Estimates, from a fitted model

Table. ML-estimated volume per atom [Å³].
Mg$_6$Fe$_2$As$_4$O$_{14}$F 12.69
PdGe$_2$F$_8$ 14.98
AlRb$_2$S$_4$ 28.9
La3GeAgSe7 25.6
K$_2$Co$_2$B$_{12}$O$_{21}$ (C2/c) 10.51
CeIr 22.0
Cd$_{2.99}$Mg$_{0.01}$P$_2$ 23.4
EuCo$_2$N$_2$ 12.51